Values estimated by a neural network for possibly hypothetical materials (not first-principles results)

crystal & symmetry & system & theory & remark & result \\
\hline
ZnHoCsTe$_{3}$ & Cmcm & Sc substituting for Ho & ML-r2SCAN+rVV10 with HSE06 band edges & further charges may be stable; 4f levels left out & transition level below conduction band (+1/0) 2.24 eV \\
WCuF$_{8}$ & Pnma & O substituting for F & ML-r2SCAN with HSE06 band edges & further charges may be stable & transition level below conduction band (0/-1) 1.63 eV \\
Cu2Te2Se & C2/m & - & ML-r2SCAN+rVV10 & - & interband ε2 (1 eV) 25.6 \\
Ir$_{13}$Ni$_{5}$Zn$_{6}$Sc$_{15}$Zr$_{3}$ & C2 & - & ML-r2SCAN & - & elastic constant (C11) 223 GPa \\